According to ML-HSE06 hybrid DFT, Zn on Se's site in ZnPbSe2 (space group P4/ncc) (remark: further charges may be stable) has an acceptor ionization energy (0/-) of 1.39 eV.
According to an ML model of a learned potential, a-Si$_{22}$Te$_{64}$Se$_{14}$ has a ρ of 4.51 g/cc.
At the ML-r2SCAN meta-GGA level, Mg$_{70}$B$_{30}$ metallic glass (remark: a learned potential made the glass) shows a ρ of 2.10 g/cc.
According to ML-HSE06 hybrid DFT, AsCl$_5$Li$_8$ (space group C2/m) has a predicted VBM–CBM gap of 2.92 eV.